Machine-learning estimates for real and hypothetical materials (not first-principles results).

When amorphous Sn53Fe20Zr17Hf10 oxide is calculated with ML-r2SCAN meta-GGA (remark: a learned potential made the glass), the εs is 16.3.
We ran an ML model of a learned potential on melt-quenched amorphous Si₀.₅₂Y₀.₃₁Ta₀.₁₇O₁.₉₃ and found that its density (d) is 4.16 g/cm3.